Machine-learning estimates, not calculations

cubic Sr3SnO(100) with a cubic HfC(100) overlayer by ML-estimated r2SCAN+rVV10 -> ideal work of separation (W_sep) 1.31 J/m^2
orthorhombic perovskite NdRhO3(100) with a cubic YIr2(100) overlayer by ML-estimated r2SCAN+rVV10 (remark: this method failed a lab check: work of separation) -> ideal work of separation (W_sep) 3.69 J/m^2
tetragonal Ta2B(211) with a CsCl-type TbMg(100) overlayer by ML-estimated r2SCAN+rVV10 -> ideal work of separation (W_sep) 3.21 J/m^2
Fm-3m ScSe(100) on Fd-3m ZrW2(100) by ML-estimated r2SCAN+rVV10 -> ideal work of separation (W_sep) 2.83 J/m^2
orthorhombic CuTe(001) with a monoclinic Ir4Si5(001) overlayer by ML-estimated r2SCAN+rVV10 -> ideal work of separation (W_sep) 0.85 J/m^2
4H SiC(11-20) with a hexagonal Ru(10-11) overlayer by ML-estimated r2SCAN+rVV10 (remark: this method failed a lab check: work of separation) -> ideal work of separation (W_sep) 4.35 J/m^2
tetragonal BaAu2O4(112) with a cubic BAs(110) overlayer by ML-estimated r2SCAN+rVV10 -> ideal work of separation (W_sep) 3.01 J/m^2
Pb(001)–valentinite-structured Sb2O3(100) interface by ML-estimated r2SCAN+rVV10 (remark: this method failed a lab check: a work of adhesion's change between two substrates) -> separation work 0.22 J/m^2
β-Co(111) with an α-Ga(111) overlayer by ML-estimated r2SCAN+rVV10 -> ideal work of separation (W_sep) 3.22 J/m^2
Al3Sc(111)–B-terminated aluminium diboride-structured ScB2(0001) interface by ML-estimated r2SCAN+rVV10 (remark: this method has passed no lab check, and failed one on pairs that react) -> separation work 4.13 J/m^2
cubic K2O(111) with a cubic CoGa(111) overlayer by ML-estimated r2SCAN+rVV10 (remark: this method failed a lab check: work of separation) -> ideal work of separation (W_sep) 0.6 J/m^2
monoclinic Cu2SiSe3(010) with an AlB2-type YbSi2(10-11) overlayer by ML-estimated r2SCAN+rVV10 (remark: this method failed a lab check: work of separation) -> ideal work of separation (W_sep) 1.2 J/m^2
4H SiC(0001)A with a cubic Laves phase PrMg2(111) overlayer by ML-estimated r2SCAN+rVV10 (remark: this method failed a lab check: work of separation) -> ideal work of separation (W_sep) 4.18 J/m^2
tetragonal CdZnTe2(100) [zincblende (110)] with a cubic PbTe(110) overlayer by ML-estimated r2SCAN+rVV10 -> ideal work of separation (W_sep) 0.67 J/m^2
tetragonal TiAl3(101) with a cubic LuS(100) overlayer by ML-estimated r2SCAN+rVV10 -> ideal work of separation (W_sep) 1.61 J/m^2
cubic ScPt3(100) with a face-centered cubic Pd(100) overlayer by ML-estimated r2SCAN+rVV10 -> ideal work of separation (W_sep) 4.89 J/m^2